Source of all values: a machine-learned model estimating the named method's output, not calculations or measurements. Some random noise has been added.

The predicted binding energy for Zr at a site normally held by Al with the Ti_i defect as its nearest neighbour in θ-Al2O3 (remark: all defects neutral), using surrogate HSE06, is about 0.1 eV.
Applied to an interface between amorphous Ga0.7La0.3O1.5 and Si(001) containing the P-on-Si substitution (remark: an idealized interface; a learned potential made the glass), surrogate r2SCAN gives the interfacial segregation energy (energy at the preferred interface site, taking the semiconductor interior as zero) as about -0.6 eV.
For a system consisting of the ScPd3/Si(111) interface with Al at a site normally held by Si (remark: an idealized interface), the surrogate r2SCAN solute segregation energy (energy with the dopant at its preferred interface site less that with it in the semiconductor) is -1.5 eV.
Surrogate HSE06 predicts the binding energy (neutral pair relative to its separate neutral parts, positive if bound) for the first-neighbour pair formed by the Mg_Ga substitutional defect and Y occupying one Ga site in β-Ga2O3 to be 0.49 eV.
